## monoclinic Pt2 Sc3 Zn4 (C2/m)
ML-DFT-r2SCAN results
plasma frequency: 4.08 eV

## tetragonal Ga6 Hg2 Pd1 Rh3 Sr3 (I4mm)
ML-DFT-r2SCAN results
plasma frequency: 4.26 eV

## Al17Ga4Pd6Se12 (C2/m)
ML-DFT-r2SCAN results
plasma frequency: 2.22 eV

## Mn2Rh3Sn (P4/m)
ML-DFT-r2SCAN results
plasma frequency: 3.43 eV

## trigonal C5 Ta5 Zr1 (P3̄1c)
ML-r2SCAN, from the Fermi surface results
mean plasma frequency: 3.65 eV

## monoclinic Au1 Pt2 Sr2 (Cm)
ML-DFT-r2SCAN results
plasma frequency: 3.40 eV

## monoclinic Pd8 Ti2 Zr1 (C2/m)
ML-DFT-r2SCAN results
plasma frequency: 2.72 eV

## monoclinic Co7 Ni5 Sc3 (Cm)
ML-DFT-r2SCAN results
plasma frequency: 3.05 eV

## hexagonal C1 Ge2 Pr4 (P6₃/m)
ML-DFT-r2SCAN results
plasma frequency: 0.77 eV

## rhombohedral C2 Ta1 Ti1 V1 (R3m)
ML-DFT-r2SCAN results
plasma frequency: 2.73 eV

## orthorhombic Ag3 Au4 Pt1 (Immm)
ML-DFT-r2SCAN results
plasma frequency: 6.67 eV

## hexagonal In1 Pt2 Sc1 (P6₃/mmc)
ML-DFT-r2SCAN results
plasma frequency: 4.69 eV

## GdDy6Ni2Sn4 (I4/mmm)
ML-DFT-r2SCAN results
plasma frequency: 2.25 eV

## monoclinic Co3 P2 Sc1 (C2/m)
ML-DFT-r2SCAN results
plasma frequency: 1.79 eV

## hexagonal Mg2 Th1 (P6₃/mmc)
ML-DFT-r2SCAN results
plasma frequency: 2.65 eV

## tetragonal Ge23 Rh1 Sb1 Sn1 (P4mm)
ML-DFT-r2SCAN results
plasma frequency: 1.77 eV